InAlAs (25% In)/InGaAs (31.25% In) heterojunction on InP(001) / ML-HSE06 with spin–orbit coupling (remark: this method failed a lab check) / hole barrier from the first layer into the second: -0.4 eV
PbGe3O8 (space group Immm), F on O's site / ML-r2SCAN with HSE06 band edges (remark: further charges may be stable) / transition level above valence band (0/-1): 2.4 eV
Sr3Sn3Te2S2O2 (space group P21/c) / ML-HSE06 / predicted band gap: 1.3 eV
Mg<sub>4</sub>HfB<sub>2</sub>H<sub>2</sub>O<sub>10</sub> (space group C2/c, No. 15) / ML-r2SCAN+rVV10 / hole mass: 5 m_e
Bi<sub>4</sub>Mn<sub>5</sub>MgBa<sub>6</sub>O<sub>27</sub> (space group P2<sub>1</sub>, No. 4) / ML-HSE06 / electronic permittivity: 4.7
NaH<sub>3</sub>As<sub>2</sub>O<sub>7</sub> (space group Cc, No. 9) / ML-r2SCAN / hole mass: 15 m_e
PbPd/a-HfO<sub>2</sub> gate stack / ML-r2SCAN (remark: a learned potential made the glass) / unrelaxed work of separation: 0.2 J/m²
SrPF<sub>7</sub> (space group P-1, No. 2), Vac<sub>Sr</sub><sup>0</sup> center, in the strontium-rich limit / ML-r2SCAN / formation energy: 14.8 eV